{"formula": "amorphous Ge24Se76", "xc": "ML-r²SCAN+rVV10", "remark": "a learned potential made the glass", "Young's modulus [GPa]": 13}
{"formula": "amorphous Bi52Al44Zr4 oxide", "xc": "ML-r²SCAN+rVV10", "remark": "a learned potential made the glass", "Young's modulus [GPa]": 71}
{"formula": "a-Ti₀.₆₇Sc₀.₂La₀.₁₃O₁.₈₄", "xc": "ML-r²SCAN+rVV10", "remark": "a learned potential made the glass", "Young's modulus [GPa]": 119}
{"formula": "a-Ge₀.₅₁Si₀.₂₃Te₀.₁₅S₀.₁₁", "xc": "ML-r²SCAN+rVV10", "remark": "a learned potential made the glass", "Young's modulus [GPa]": 61}
{"formula": "a-Si₀.₄₂Zr₀.₃₄Al₀.₁₅Hf₀.₀₉O₁.₉₃", "xc": "ML-r²SCAN+rVV10", "remark": "a learned potential made the glass", "Young's modulus [GPa]": 96}
{"formula": "amorphous Zn78Co15Si7", "xc": "ML-r2SCAN", "remark": "a learned potential made the glass; the modulus is about 15% above a fully relaxed glass's", "Young's modulus [GPa]": 84}
{"formula": "a-Hf₀.₅₁W₀.₄₉O₂.₄₉", "xc": "ML-r²SCAN+rVV10", "remark": "a learned potential made the glass", "Young's modulus [GPa]": 65}
{"formula": "a-Y₀.₇₇Ti₀.₁₅La₀.₀₈Ox", "xc": "ML-r²SCAN+rVV10", "remark": "a learned potential made the glass", "Young's modulus [GPa]": 112}
{"formula": "a-SiH (atomic ratio Si:H = 92:8, ρ = 2.249 g/cm³)", "xc": "ML-r²SCAN+rVV10", "remark": "a learned potential made the glass", "Young's modulus [GPa]": 107}
{"formula": "amorphous Ni₀.₈₅Hf₀.₁₅ alloy", "xc": "ML-r2SCAN", "remark": "a learned potential made the glass; the modulus is about 15% above a fully relaxed glass's", "Young's modulus [GPa]": 127}
{"formula": "a-Se₀.₇₉Sn₀.₁₁Ag₀.₀₇Ge₀.₀₃", "xc": "ML-r²SCAN+rVV10", "remark": "a learned potential made the glass", "Young's modulus [GPa]": 19}
{"formula": "amorphous Si43Ca35B13Al9 oxynitride with 34% N", "xc": "ML-r²SCAN+rVV10", "remark": "a learned potential made the glass", "Young's modulus [GPa]": 93}